Predictions of a model fitted to DFT for known or invented materials (not calculations).

AlRuY3 [Cmcm]
functional: ML-r²SCAN
ω_max: 263 cm-1